# Learned estimates of DFT results

When the (012) surface of Ni4Ge3Si (P21/m) is calculated with an ML model of the study of adsorption in HSE06 (starting from r2SCAN's structures), the E_ads of OH (HSE06) is -0.80 eV.
We ran ML-r2SCAN+rVV10 with HSE06 band edges on V(110) on YPO4(100) (zircon structure) and found that its n-type Schottky barrier is 3.11 eV.
We ran ML-HSE06 on CdEu8Ba7H16Cl16O16 (P3m1) and found that its predicted band gap is 2.20 eV.
We ran ML-r2SCAN+rVV10 with HSE06 band edges on Al on As's site in AlAsO4 (C2/m) (remark: further charges may be stable) and found that its (-/0) defect level above the top of the valence band is 1.68 eV.
We ran ML-r²SCAN on Ti2TaZn (P4/mmm) and found that its compression modulus is 132 GPa.
When NbZr3Hf3Si8 (P1) is calculated with ML-r²SCAN, the plasma frequency ωp is 2.87 eV.
When Ba3In2Sn4Sb6As6 (P21/c) is calculated with ML-HSE06, the predicted band gap is 0.82 eV.
When amorphous Ga63Ba15Ni15Al7 oxide is calculated with ML-r2SCAN+rVV10 (remark: a learned potential made the glass), the material density is 5.03 g/cm^3.
We ran ML-r2SCAN with HSE06 band edges on Rh2P/AlGaAs2 (001) (remark: this method failed a lab check) and found that its n-type Schottky barrier is 0.92 eV.
When Fe5Li2Na3Se10 (P-1) is calculated with ML-r2SCAN+rVV10, the heat of formation is -0.75 eV atom⁻¹.
When the (001) surface of KI2 (I4/mmm) is calculated with ML-r2SCAN+rVV10, the ionisation energy is 6.39 eV.
When SbYAl2O6 (I2_12_12_1) is calculated with ML-r²SCAN, the rigidity modulus is 81 GPa.
We ran ML-r2SCAN+rVV10 on Im-3m W(110) on I-42d ZnSnAs2(100) (remark: this method failed a lab check) and found that its work of separation W_sep is 2.75 J m-2.
When ReSr10I3O24 (P4/n) is calculated with ML-r²SCAN, the isotopically pure average lattice thermal conductivity at room temperature (r2SCAN, BTE) is 1.24 W/(m·K).
We ran ML-r2SCAN+rVV10 on Sb2Te3 monolayer contacted by Sb (0001) and found that its unrelaxed work of adhesion is 0.32 J m-2.
We ran ML-r²SCAN on the (110) surface of SnScPt2 (Fm-3m) and found that its surface energy σ is 1.02 J m-2.